Estimated by a model fitted to DFT

| formula | space group | case | functional | remark | result |
|---|---|---|---|---|---|
| indium gallium zinc oxide (InGaZnO₄) | P2/m, No. 10 | O_{Zn}-Na_{Ga} associate, alloy with ordered site occupancy | ML-estimated hybrid DFT (HSE06) | - | binding energy E_b ((Na_{Ga}-O_{Zn})• formed from Na_{Ga}′ + O_{Zn}••, energy released on pairing) 1.88 eV |
| wurtzite AlN | P63mc | Cl on N's site next to W on Al's site | surrogate hybrid DFT (HSE06) | shallow levels aren't counted | charge-state transition level (0/−) under the CBM 0.52 eV |
| zinc-blende aluminium arsenide | F4̄3m, No. 216 | Feᵢ-Si_{Al} associate | ML-hybrid DFT (HSE06) | shallow levels aren't counted | charge-state transition level (+/0) referenced to the VBM 2.07 eV |
| anatase (titanium(IV) oxide) | - | S_{O}-La_{Ti} associate | ML-hybrid DFT (HSE06) | - | binding energy E_b ((La_{Ti}-S_{O})• formed from La_{Ti}′ + S_{O}••, energy released on pairing) 0.43 eV |
| sapphire (aluminum(III) oxide) | - | F_{O}-As_{O} associate | ML-estimated hybrid DFT (HSE06) | shallow levels aren't counted | charge-state transition level (2+/+) referenced to the VBM 2.26 eV |
| ordered Hf₀.₅Zr₀.₅O₂ | Pc, No. 7 | Te_{O}-B_{Hf} associate, alloy with ordered site occupancy | surrogate hybrid DFT (HSE06) | shallow levels aren't counted | charge-state transition level (−/3−) referenced to the VBM 5.3 eV |
| 4H-carborundum | - | Sc_{Si}-Cl_{C} associate | ML-estimated hybrid DFT (HSE06) | - | binding energy E_b ((Cl_{C}-Sc_{Si})•• formed from Cl_{C}••• + Sc_{Si}′, energy released on pairing) 2.28 eV |
| monoclinic zirconium(IV) oxide | - | Zrᵢ-F_{O} associate | ML-estimated hybrid DFT (HSE06) | - | binding energy E_b ((F_{O}-Zrᵢ)′′ formed from F_{O}× + Zrᵢ′ + e⁻, energy released on pairing) 0.95 eV |
| zinc-blende gallium monophosphide | F4̄3m, No. 216 | vanadium interstitial adjacent to a Fe substitutional on Ga | ML-predicted hybrid DFT (HSE06) | - | binding energy E_b ((Fe_{Ga}-vanadiumᵢ)•• formed from Fe_{Ga}× + vanadiumᵢ••, energy released on pairing) 0.51 eV |
| A-type lanthanum sesquioxide | - | Mnᵢ-As_{O} associate | surrogate hybrid DFT (HSE06) | shallow levels aren't counted | charge-state transition level (0/−) referenced to the VBM 3.91 eV |
| diamond cubic Si | Fd-3m | B on Si's site next to Ga on Si's site | ML-hybrid DFT (HSE06) | shallow levels aren't counted | charge-state transition level (−/2−) under the CBM 0.7 eV |
| wurtzite zinc monoxide | P6₃mc, No. 186 | Feᵢ-Cu_{Zn} associate | ML-estimated hybrid DFT (HSE06) | shallow levels aren't counted | charge-state transition level (2+/+) under the CBM 1.46 eV |